# A fitted model's guesses

With ML-r²SCAN, we obtain for Ge8 Re2 Sc3 V5 (Cm) a predicted band-gap energy of 0.00 eV.

With ML-r²SCAN, we obtain for amorphous Fe49B41Si10 (remark: a learned potential made the glass) a volumetric mass density of 6.38 g/cm3.

With ML-r²SCAN, we obtain for Ir1 Mo1 Ta1 V1 (F-43m) a plasma energy ħω_p (r2SCAN) of 3.97 eV.

With ML-HSE06, we obtain for a Te interstitial (Te_i) in Ga2 S2 Te1 (I4_1md) (remark: further charges may be stable) a donor level (1+/0) above E_v of 0.58 eV.

With ML-HSE06, we obtain for Sr2Sc2Cr3WO14 (P2) a static dielectric constant ε_0 of 26.3.

With ML-r²SCAN+rVV10, we obtain for Al1 O6 Te1 Y1 (P-31c) a m_h* of 5.3 m_e.

With an ML model of a dielectric-dependent hybrid with spin–orbit coupling, we obtain for the AgNbO3/YAlO3 heterojunction, (001) orientation, at the in-plane lattice constant of SrZrO3 (remark: this method failed a lab check) a conduction band discontinuity ΔE_c (positive if higher in YAlO3) of 3.25 eV.

Calculations on the GaAs0.0625Sb0.9375/Al0.375Ga0.625As0.5625Sb0.4375 heterojunction, (110) orientation, at the in-plane lattice constant of InAs0.8125Sb0.1875 with ML-HSE06 with spin–orbit coupling (remark: this method failed a lab check) yield a valence band discontinuity ΔE_v (positive if higher in GaAs0.0625Sb0.9375) of 0.29 eV.

Calculations on a Ca-site vacancy (VCa) in Ca4 Si1 Te2 (I-42d) (in the growth regime where the defect forms most readily) with ML-r²SCAN+rVV10 with HSE06 band edges (remark: further charges may be stable) yield an E_form (E_F at midgap) of 1.10 eV.

With ML-r²SCAN+rVV10 with HSE06 band edges, we obtain for monolayer GaTe on Ta(110) (remark: this method failed a lab check) an n-type barrier height of 0.71 eV.

With ML-r²SCAN, we obtain for W3SiN5 (P312) a G of 153 GPa.

Calculations on ScCu2Ga on top of InGaAs2(110) with ML-r²SCAN yield an interfacial energy γ of 0.04 J m⁻².